Estimated by a model fitted to DFT

## Cu(110) on a ZrRh₃(110) substrate
estimated r2SCAN+rVV10 results
W_sep: 3.73 J/m^2

## AuZn(100) on a CdTe(110) substrate
estimated r2SCAN+rVV10 results
remark: this method failed a lab check: work of separation
W_sep: 0.86 J/m^2

## Pm-3m VTc(110) on R-3m CuAlO2(01-12)
estimated r2SCAN+rVV10 results
remark: this method failed a lab check: work of separation
W_sep: 1.76 J/m^2

## LaMg(100) on a SiC(100) (F4̄3m) substrate
estimated r2SCAN+rVV10 results
remark: this method failed a lab check: work of separation
W_sep: 4.24 J/m^2